Surrogate-model predictions

When a gallium substitutional on silicon complexed with a cobalt substitutional on silicon (Ga_Si–Co_Si) in 3C-silicon carbide (F-43m) is calculated with surrogate HSE06 hybrid DFT, the pairing energy (neutral pair from neutral constituents, isolated defects minus complex) is 1.02 eV. We ran surrogate HSE06 hybrid DFT on the manganese interstitial complexed with the lithium interstitial (Mnᵢ–Liᵢ) in monoclinic hafnium dioxide (P2₁/c) and found that its pairing energy (Liᵢ• + Mnᵢ••• ⇌ (Liᵢ–Mnᵢ)••••, isolated defects minus complex) is -0.39 eV. When a phosphorus substitutional on oxygen complexed with a nitrogen substitutional on oxygen (P_O–N_O) in alpha-aluminium oxide (R-3c) is calculated with surrogate HSE06 hybrid DFT, the pairing energy (Fermi level in the middle of the gap, isolated defects minus complex) is 0.22 eV.